compound  theory  remark  interface separation energy [J m⁻²]
Sn(100) on B-ended ScB2(0001) (aluminium diboride structure)  ML-r2SCAN+rVV10  this method failed a lab check  2.37
Ni(001) on ZrSi(111) (FeB structure)  ML-r2SCAN+rVV10  this method failed a lab check  4.17